Estimates for ideal, clean interfaces

compound, theory, ideal work of separation [J/m^2]
Pt6Si5 (001) [P2_1/m] on top of ZrTe5 (010) [Cmcm], ML-estimated r²SCAN+rVV10, 0.83
P213 RhSi(100) on P63/mmc Re(0001), ML-estimated r²SCAN+rVV10, 4.24
LiTl (100) [Pm-3m] on top of TaMoN (001) [P4/nmm], ML-estimated r²SCAN+rVV10, 1.35
MgF2 (110) [P4_2/mnm] on top of AlN (11-20) [P6_3mc], ML-estimated r²SCAN+rVV10, 1.11